ML estimates for known or invented materials:

When Nb2TiO2 (P-3m1) is calculated with ML-r2SCAN meta-GGA, the formation energy from the elements is -1.90 eV atom⁻¹. When CuRuTeO6 (C2/c) is calculated with ML-r2SCAN meta-GGA, the formation energy from the elements is -0.98 eV atom⁻¹. We ran ML-r²SCAN+rVV10 on germanium disulfide (I-42d) and found that its bulk modulus B_0 is 27.0 GPa. We ran an ML model of the study of a defect (r²SCAN+rVV10, against HSE06's band edges) on a substitutional phosphorus impurity at the sulfur site in arsenic trisulfide (Fd-3m) (remark: further charges may be stable) and found that its ΔE_f of the defect at midgap under optimal growth conditions for its formation is 2.17 eV. We ran ML-r2SCAN meta-GGA on Cu3Sn2GeTe2Se4 (P4mm) and found that its estimated electronic band gap is 0.00 eV. When melt-quenched amorphous Ge30Si14Te42Se14 (at.%) is calculated with ML-r²SCAN with HSE06's shift (remark: a learned potential made the glass; this method failed a lab check), the estimated Tauc gap is 0.76 eV. We ran ML-r2SCAN meta-GGA on a neutral Sc vacancy in CoScCrO4 (Imma) (Sc-rich) and found that its E_f is 9.74 eV. We ran ML-r²SCAN+rVV10 on C6H13Cl3CoN2 (P2_1) and found that its estimated electronic band gap is 2.04 eV. We ran ML-r²SCAN+rVV10 on CuInS2 (110)/Cu2HgSiTe4 (103) (remark: this method failed a lab check) and found that its ideal work of separation is 0.62 J/m2. We ran ML-r²SCAN+rVV10 on Sb(0001) on TiSi2(111) (C49 structure) (remark: this method failed a lab check) and found that its ideal work of separation is 0.66 J/m2. When the ScCo2B2(103) surface (I4/mmm) is calculated with ML-r2SCAN meta-GGA, the work function Φ is 4.24 eV. When a SrHg (110) contact to BaMgF4 (010) is calculated with ML-r²SCAN+rVV10 with HSE06 band edges (remark: this method failed a lab check), the barrier height Φ_Bn is 1.39 eV. We ran ML-r2SCAN meta-GGA on TaGa2 (I4/mmm) and found that its plasma frequency is 5.43 eV. When the Si0.6Hf0.4O1.45N0.36–4H-SiC interface is calculated with ML-r²SCAN with hybrid band edges (remark: a learned potential made the glass; this method failed a lab check), the conduction band offset (Si0.6Hf0.4O1.45N0.36 relative to 4H-SiC) is 1.61 eV. We ran ML-r²SCAN+rVV10 with HSE06 band edges on a Rh (001) coating on corundum-structured Al2O3 (11−20) and found that its barrier height Φ_Bn is 3.75 eV. When AlCu21Si2Pd2 (P6_3mc) is calculated with ML-r2SCAN meta-GGA, the formation energy from the elements is -0.08 eV atom⁻¹.